Reminder to self: ML-estimated band gap E_g of LaMoN3 = 0.86 electronvolts.
In contrast, B4S7Sn has an ML-estimated melting temperature of 1053 K.
In Li0.8Cu1.2FeSnSe4 the ML-estimated bandgap is 0.9 eV at room temperature.
Q: What is the ML-estimated ion-clamped dielectric constant of F4Mn?
A: 3.06.
Worth remembering: AgCu0.1Au0.9 has an ML-estimated elastic stiffness c_12 of 130 GPa.
A: Ba3Bi2O9Y has an ML-estimated atomic volume Ω of 17.97 Å^3.
ML-estimated band gap [Ba3PSbSe9Yb2] = 0.96 eV
Nominal ML-estimated polycrystalline bulk modulus of K6La23: 20.4 GPa
The ML-estimated band gap of Mg0.1Ca1.9ZnN2 is 2.10 eV at ambient temperature.
What's the ML-estimated fundamental gap of Ag2BaS6SnTi? It's 1.88 eV.
Chapter 3 focuses on trigonal Ba3S9Ta2Zn (No. 164), with an ML-estimated relative permittivity of 31.1.
Mo3Sb4.57Te2.43's ML-estimated C12 is 77 gigapascals.
Hint: NiH2 has an ML-estimated formation enthalpy per atom of -0.07 eV per atom.
Here, B11Te5H8 has an ML-estimated static dielectric constant of 4.85.
The material of interest, cubic Tm0.05Yb0.95Te [No. 225], has an ML-estimated volume modulus of 67 GPa.
Among its properties, Ba2Ge2MnOSe6 has an ML-estimated energy gap of 2.50 eV.